Predictions of a model fitted to DFT for real and hypothetical materials (not simulated directly).

Formula  Symmetry  Theory  Estimated bandgap energy [eV]
Cu2CS3  P1  ML-r2SCAN+rVV10  0.36
CoIn3Ta2  P1  ML-r²SCAN  0.00